Surrogate-model predictions

We ran ML-r²SCAN+rVV10 on R-3c LaAlO₃ (10-14) covered by Pm-3m Ba₃SnO (110) (remark: this method failed a lab check: work of separation) and found that its ideal work of separation is 0.85 J/m2.

We ran ML-r²SCAN+rVV10 on P6₃/mmc Lu (0001) covered by P6/mmm NdGa₂ (10-11) and found that its ideal work of separation is 2.63 J/m2.

We ran ML-r²SCAN+rVV10 on Pm-3m ZrRh₃ (111) covered by Pm-3n Mo₃Ga (110) and found that its ideal work of separation is 4.54 J/m2.

We ran ML-r²SCAN+rVV10 on P6₃/mmc Mo₂GaC (10-10) covered by C2 Ni₅Ge₃ (100) and found that its ideal work of separation is 2.67 J/m2.

When P-3m1 Ti2O(0001) on P-6m2 GaSe(0001) is calculated with ML-r²SCAN+rVV10 (remark: this method failed a lab check: work of separation), the ideal work of separation is 1.51 J/m2.

When the Ca (001)/VB (111) interface is calculated with ML-r²SCAN+rVV10 (remark: this method has passed no lab check, and failed one on pairs that react), the ideal work of separation is 2.19 J/m2.

We ran ML-r²SCAN+rVV10 on C2/m BiSe₂ (100) covered by Fm-3m NdS (100) (remark: this method failed a lab check: work of separation) and found that its ideal work of separation is 1.23 J/m2.

We ran ML-r²SCAN+rVV10 on Im-3m K (111) covered by Im-3m Li (111) and found that its ideal work of separation is 0.41 J/m2.

When Immm Rb₂PtS₂ (011) covered by R3m GeTe (11-20) is calculated with ML-r²SCAN+rVV10, the ideal work of separation is 0.35 J/m2.

We ran ML-r²SCAN+rVV10 on P4/nmm Bi2OS2(001) on Fm-3m KI(100) and found that its ideal work of separation is 0.25 J/m2.

We ran ML-r²SCAN+rVV10 on Cmcm ScSi (010) covered by P4/mmm MnPt (101) and found that its ideal work of separation is 2.78 J/m2.

We ran ML-r²SCAN+rVV10 on F-43m CuI (100) covered by F-43m CdS (110) and found that its ideal work of separation is 0.39 J/m2.

When R-3m B (11-20) covered by Fm-3m Na₂Te (110) is calculated with ML-r²SCAN+rVV10, the ideal work of separation is 0.85 J/m2.

When Fm-3m Li₂Te (111) covered by Pnma PtSi (100) is calculated with ML-r²SCAN+rVV10 (remark: this method failed a lab check: work of separation), the ideal work of separation is 0.79 J/m2.

We ran ML-r²SCAN+rVV10 on Pm-3m SrTiO₃ (100) covered by Im-3m Nb (110) (remark: this method failed a lab check: work of separation) and found that its ideal work of separation is 2.78 J/m2.

We ran ML-r²SCAN+rVV10 on Pm-3m SrTl(110) on P-4m2 AlInP2(100) [zincblende (110)] (remark: this method failed a lab check: work of separation) and found that its ideal work of separation is 1.55 J/m2.

When P-6m2 WC (10-11) covered by P6₃/mmc Ti₂GaC (0001) is calculated with ML-r²SCAN+rVV10, the ideal work of separation is 5 J/m2.

We ran ML-r²SCAN+rVV10 on Fm-3m NaCl (110) covered by R-3m KBiS₂ (10-14) and found that its ideal work of separation is 0.37 J/m2.

When I4/mcm Ni₂B (101) covered by Pnma Nb₂C (100) is calculated with ML-r²SCAN+rVV10, the ideal work of separation is 4.31 J/m2.

We ran ML-r²SCAN+rVV10 on C2/m Ta₂Te₃ (20-1) covered by Cmc2₁ WP₂ (010) and found that its ideal work of separation is 0.31 J/m2.

When Cmcm ZrSi(001) on P63/mmc Ti(0001) is calculated with ML-r²SCAN+rVV10, the ideal work of separation is 3.82 J/m2.

When I-42d AgInSe₂ (103) covered by Pnma TiB (001) is calculated with ML-r²SCAN+rVV10 (remark: this method failed a lab check: work of separation), the ideal work of separation is 2.48 J/m2.

We ran ML-r²SCAN+rVV10 on the Re (0001)/O-terminated PdCoO₂ (0001) interface (remark: this method has passed no lab check, and failed one on pairs that react) and found that its ideal work of separation is 3.86 J/m2.

When the Y (0001)/C49-structured TiSi₂ (111) interface is calculated with ML-r²SCAN+rVV10 (remark: this method has passed no lab check, and failed one on pairs that react), the ideal work of separation is 3.11 J/m2.

When Fm-3m TbTe (100) covered by Pm-3m BaNbO₃ (110) is calculated with ML-r²SCAN+rVV10, the ideal work of separation is 0.97 J/m2.

We ran ML-r²SCAN+rVV10 on P-3m1 BaMg₂Bi₂ (10-11) covered by P6₃/mmc Mg (10-11) (remark: this method failed a lab check: work of separation) and found that its ideal work of separation is 0.68 J/m2.

We ran ML-r²SCAN+rVV10 on P6₃/mmc PtSn (10-10) covered by P6₃/mmc Tm (10-10) and found that its ideal work of separation is 3.34 J/m2.

When F-43m SiC (110) covered by Ia-3 Gd₂O₃ (110) is calculated with ML-r²SCAN+rVV10, the ideal work of separation is 2.1 J/m2.

We ran ML-r²SCAN+rVV10 on P6₃/mmc Ti₃SiC₂ (10-12) covered by P4/mmm FePd (001) and found that its ideal work of separation is 4.33 J/m2.

We ran ML-r²SCAN+rVV10 on R-3m Ba₃Nb₂O₈ (0001) covered by R-3m B₆P (01-12) and found that its ideal work of separation is 0.46 J/m2.

When Pm-3m VIr₃ (111) covered by Pm-3m ScPd₃ (111) is calculated with ML-r²SCAN+rVV10, the ideal work of separation is 4.74 J/m2.

When Pm-3m SrTiO₃ (100) covered by Fm-3m VH₂ (110) is calculated with ML-r²SCAN+rVV10 (remark: this method failed a lab check: work of separation), the ideal work of separation is 1.91 J/m2.